Estimates for ideal, clean interfaces

According to ML-predicted r2SCAN+rVV10, the cubic Ir(100)/rhombohedral CuRhO$_2$(01$\bar{1}$2) interface (remark: this method failed a lab check: work of separation) has a work of separation of 3.1 J/m².
According to ML-predicted r2SCAN+rVV10, P4/mmm CoPt(100) on Aem2 Bi2TeO5(100) (remark: this method failed a lab check: work of separation) has a work of separation of 1.23 J/m².
At the ML-predicted r2SCAN+rVV10 level, the face-centered cubic Pt(100)/cubic AlAs(111)B interface (remark: this method failed a lab check: work of separation) shows a work of separation of 3.36 J/m².
At the ML-predicted r2SCAN+rVV10 level, the cubic HfN(100)/D019 Ti$_3$Al(10$\bar{1}$0) interface shows a work of separation of 3.11 J/m².